Estimates for ideal, clean interfaces

Q: What does estimated r²SCAN+rVV10 give for R-3m PdCoO2(01-15) on P63/m Nb3Se4(10-10)?
A: The work of separation is 2.07 J/m².

Q: What does estimated r²SCAN+rVV10 give for Co<sub>2</sub>MnAl(100) on In(101)?
A: The work of separation is 2.62 J/m².

Q: What does estimated r²SCAN+rVV10 give for PrPt<sub>2</sub>(110) on GdGaO<sub>3</sub>(100) (remark: this method failed a lab check: work of separation)?
A: The work of separation is 2.19 J/m².

Q: What does estimated r²SCAN+rVV10 give for ZrTe(10-10) on Fe(100)?
A: The work of separation is 1.58 J/m².

Task: estimate the estimated r²SCAN+rVV10 result for HoHg(111) on YB<sub>6</sub>(111).
Answer: work of separation 2.05 J/m²

Task: estimate the estimated r²SCAN+rVV10 result for a film of Ti(0001) on baddeleyite-type HfO<sub>2</sub>(001) (remark: this method failed a lab check: a work of adhesion's change between two substrates).
Answer: work of separation 3.02 J/m²

Q: What does estimated r²SCAN+rVV10 give for Pm-3n Mo3Ge(100) on I4/m Hf5Te4(100)?
A: The work of separation is 2.12 J/m².

Task: estimate the estimated r²SCAN+rVV10 result for Pm-3m HfRu(110) on Fm-3m Ba2MgWO6(110) (remark: this method failed a lab check: work of separation).
Answer: work of separation 2.01 J/m²